Surrogate-model predictions for materials that may not exist (not simulated directly):

| crystal | symmetry | case | functional | remark | result |
|---|---|---|---|---|---|
| Ti2B3 | Fmmm | - | ML-r2SCAN | - | interband ε2 (1.5 eV) 21.9 |
| cubic Y₁₂GeSi₆ | #204 | - | ML-r2SCAN | - | elastic constant (C44) 32.7 GPa |
| Mg3Rh2Pd | Cmmm | - | ML-r2SCAN | - | reflectance (dip in reflectance) 51.2 % |
| ZnSnSb2 | I-42d | - | ML-r2SCAN | - | distance to the next conduction band 0.37 eV |
| triclinic Mg₇MoInBi₇Sb₁₆ | #1 | - | ML-r²SCAN+rVV10 | - | Young's modulus 38.6 GPa |
| cubic Er₂Mo₃O₁₂ | #230 | - | ML-r2SCAN | 4f moments left out | lead of parallel spins over the best other order -1 meV per magnetic atom |
| SrSn4Se5 | Fdd2 | - | ML-r²SCAN+rVV10 | - | transverse sound speed 1.83 km/s |
| Cd2SnGeP4 | I-4 | S on Ge's site, in the growth that favours it most | ML-r²SCAN with HSE06 band edges | further charges may be stable | formation energy with Fermi level at valence band top (charge 0) 1.94 eV |
| VMn4Ru | C2 | - | ML-r2SCAN | - | cohesive energy with spin-orbit coupling 3.93 eV/atom |
| orthorhombic Sr₂MgAs₂ | #36 | Pm-for-Sr substitution (Pm_Sr), in the growth that favours it most | ML-r²SCAN+rVV10 with HSE06 band edges | further charges may be stable | formation energy with Fermi level at valence band top (charge +1) -0.74 eV |
| monoclinic TcAg₅RhF₁₂ | #14 | - | ML-r²SCAN shifted to the HSE06 gap | - | onset of direct absorption at 10 per μm 4.01 eV |
| LaMgPd2Ge2 | P-3m1 | - | ML-r2SCAN | - | interband ε2 (1 eV) 20.8 |
| triclinic FeSi₄P₄ | #1 | - | ML-r²SCAN and r²SCAN+rVV10 | - | electronic polarisability 27.6 Å³ per formula unit |
| rhombohedral Ca₆Y₂Sn₂₁P₃ | #146 | - | ML-r2SCAN | - | states at the Fermi level 0.364 per eV per atom |
| tetragonal Sr₃Cr₂Mo₃₀As₁₆Se₂₄ | #99 | - | ML-r2SCAN | - | elastic constant (C13) 34 GPa |
| MnCRh2 | P63/m | - | ML-r2SCAN | - | Young's modulus 206 GPa |